# A fitted model's guesses (not simulated directly)

ML-r2SCAN with HSE06 band edges run on double perovskite Ba2ZnMoO6, Eu_Ba (remark: further charges may be stable) finished: transition level above valence band (+1/0) = 2.25 eV
ML-HSE06 run on MoO3 (Pna21), Li_i (remark: further charges may be stable) finished: transition level above valence band (+1/0) = 3.06 eV
ML-r2SCAN+rVV10 with HSE06 band edges run on Rb2GdYO4 (P-3m1), Dy_Y (remark: further charges may be stable; 4f levels left out) finished: transition level above valence band (+1/0) = 0.64 eV
ML-r2SCAN with HSE06 band edges run on Ag2ZnGeS4 (I-4), Ge_Zn (remark: further charges may be stable) finished: transition level above valence band (+1/0) = 1.09 eV
ML-r2SCAN with HSE06 band edges run on CaBi2O4 (C2/c), Co_Ca (remark: further charges may be stable) finished: transition level above valence band (+1/0) = 1.64 eV
ML-DD-RSH-CAM run on Ca3BiN (Pm-3m), S_N (remark: further charges may be stable) finished: transition level above valence band (+1/0) = 1.00 eV
ML-HSE06 run on Pr2(HPO3)3·H2O (P21/c), Zr on Pr's site (remark: further charges may be stable; 4f levels left out) finished: transition level above valence band (+1/0) = 5.03 eV
ML-DD-RSH-CAM run on Ca4LaO(BO3)3 (Cm), O vacancy (remark: further charges may be stable) finished: transition level above valence band (+1/0) = 6.06 eV
ML-r2SCAN+rVV10 with HSE06 band edges run on K3NbSe4 (Pnma), Ba_K (remark: further charges may be stable) finished: transition level above valence band (+1/0) = 2.09 eV
ML-HSE06 run on Ti2Pt2SnZn (Pm), V_Sn (remark: further charges may be stable) finished: transition level above valence band (+1/0) = 0.45 eV
ML-HSE06 run on SrBiO2Cl (Cmcm), Mn_Bi (remark: further charges may be stable) finished: transition level above valence band (+1/0) = 0.62 eV